Estimates from a network trained on simulations for materials that may not exist (not calculations):

* AlY₄At₅ (space group C2/m, No. 12): ML-hybrid DFT (HSE06) estimated band gap 0.00 eV
* (114)-oriented Sn₃Ni₁₂Ti surface (space group P4/mmm, No. 123): ML-RPBE DFT-RPBE adsorption energy E_ads of S -2.17 eV
* Sc₃YF₁₂ (space group C2/c, No. 15): ML-hybrid DFT (HSE06) ε_inf 2.22
* Nb₇Ni₃O₂₀ (space group Cmmm, No. 65): ML-r2SCAN+U plasma frequency 1.05 eV
* Ti2Pd3 on AlGaN2(000-1): ML-r2SCAN with HSE06 band edges (remark: this method failed a lab check) n-type SBH 1.73 eV
* Pm3̄m Ca₃SnO(110)/R3̄m RbLaO₂(0001) junction, fit 2: ML-r2SCAN+rVV10 (remark: this method failed a lab check) work per unit area to separate the interface into two free surfaces 0.60 J m⁻²
* InAc₃O₆ (space group Cmc2₁, No. 36): ML-r2SCAN+rVV10 shear modulus G 40.5 GPa
* (100)-oriented CuAuPt surface (space group Pnma, No. 62): ML-DFT (r2SCAN) E_vac − EF 5.12 eV
* GeCdTeSe (space group R3m, No. 160), Se-site vacancy, growth conditions giving the lowest defect formation energy: ML-r2SCAN+rVV10 with HSE06 band edges (remark: further charges may be stable) midgap formation energy 1.66 eV
* body-centered tetragonal indium, dilute-limit Ir incorporation: ML-DFT (r2SCAN) E_sol relative to the pure solute element 0.75 eV
* (0001)-oriented AuRuGa₅Sr surface (space group P6mm, No. 183): ML-DFT (r2SCAN) adsorption energy E_ads of H at the r2SCAN level -0.42 eV
* (100)-oriented MgTm₂Ge₂ surface (space group P4/mbm, No. 127): ML-DFT (r2SCAN) E_vac − EF 3.95 eV